# A fitted model's guesses for real and hypothetical materials

According to ML-DFT-r2SCAN, Be5Sb4P6S20 in Pm has an effective mass (holes) of 1.43 m_0.
At the ML-r2SCAN+U level, Mg2CrSnO6 in P21/m shows an effective mass (holes) of 4.2 m_0.
According to ML-r2SCAN+rVV10, Rb3NaAg2As2 in Cm has an effective mass (holes) of 2.76 m_0.
According to ML-r2SCAN+rVV10, Hg2Zn2TeS3 in C2 has an effective mass (holes) of 0.61 m_0.
At the ML-r2SCAN+rVV10 level, Rb2IrBr4F2 in C2/m shows an effective mass (holes) of 2.83 m_0.
At the ML-r2SCAN+rVV10 level, YScSe3 in I4/mcm shows an effective mass (holes) of 0.44 m_0.
At the ML-r2SCAN+rVV10 level, Pa(Ti2O4)2·2H2O in C2/c shows an effective mass (holes) of 12.0 m_0.
According to ML-r2SCAN+rVV10, RbKH2Br4 in P61 has an effective mass (holes) of 4.2 m_0.
According to ML-DFT-r2SCAN, BaGe3S4O19 in P63/mmc has an effective mass (holes) of 5.4 m_0.
According to ML-DFT-r2SCAN, Li2CuCl4 in C2/m has an effective mass (holes) of 3.7 m_0.
According to ML-r2SCAN+rVV10, NaFeHg3S11 in Cmcm has an effective mass (holes) of 1.68 m_0.
At the ML-r2SCAN+rVV10 level, Sn2SeS3 in P-1 shows an effective mass (holes) of 1.01 m_0.
According to ML-DFT-r2SCAN, BaAcMnN4 in P21/m has an effective mass (holes) of 3.6 m_0.
According to ML-DFT-r2SCAN, Ga2Ti2O7 in P21 has an effective mass (holes) of 4.2 m_0.
At the ML-r2SCAN+rVV10 level, SrCdAsI in R-3m shows an effective mass (holes) of 0.95 m_0.
At the ML-DFT-r2SCAN level, Sr2SmNbO6 in P21/c shows an effective mass (holes) of 5.3 m_0.
At the ML-r2SCAN+rVV10 level, Na8Hg3SeS10 in P-6 shows an effective mass (holes) of 3.24 m_0.
At the ML-DFT-r2SCAN level, SrHgSiSe4 in Ama2 shows an effective mass (holes) of 0.90 m_0.
At the ML-r2SCAN+rVV10, without spin-orbit coupling, averaged at 300 K, over all directions level, Mg4AsTe2I in I-42m shows an avg. m_h* of 1.30 m_0.
According to ML-DFT-r2SCAN, LiRa3Ti5Ta3O21 in Cmc21 has an effective mass (holes) of 4.4 m_0.
According to ML-DFT-r2SCAN, In8Mo3WO24 in Cm has an effective mass (holes) of 6.2 m_0.
At the ML-DFT-r2SCAN level, Be3CaLa2Cu6O13 in Cm shows an effective mass (holes) of 1.38 m_0.
At the ML-r2SCAN+U level, Nb8Zn3Ni21O48 in Pnn2 shows an effective mass (holes) of 6.8 m_0.
At the ML-DFT-r2SCAN level, Li3SiH7 in C2/m shows an effective mass (holes) of 1.19 m_0.